Q: What does ML-hybrid DFT (HSE06) give for Ba3WO6 in R3?
A: The static dielectric constant is 21.9.

Q: What does ML-r2SCAN with hybrid band edges give for the a-Y₀.₉Nb₀.₁O₁.₆/4H-SiC insulator-semiconductor interface (remark: a learned potential made the glass; this method failed a lab check)?
A: The electron barrier is -0.11 eV.